Surrogate-model predictions

crystal  method  remark  ideal work of separation (W_sep) [J/m2]
LaAlO3 (10−10) with a Ca (111) overlayer  ML-estimated r2SCAN+rVV10  this method failed a lab check: a work of adhesion's change between two substrates  1.1
HfSi (111) with a Fe (110) overlayer  ML-estimated r2SCAN+rVV10  this method has passed no lab check, and failed one on pairs that react  3.8
SrMoO3 (110) with a Pb (001) overlayer  ML-estimated r2SCAN+rVV10  this method has passed no lab check, and failed one on pairs that react  0.7
CoAl(110) on VSi-ended V3Si(001) (A15 structure)  ML-estimated r2SCAN+rVV10  this method has passed no lab check, and failed one on pairs that react  4.4